Estimated by a model fitted to DFT

With ML-estimated r2SCAN+rVV10, we obtain for Ca (001) in contact with Al2O3 (01−12) (corundum type) (remark: this method failed a lab check: a work of adhesion's change between two substrates) a work of separation (WoS) of 1.21 J/m^2.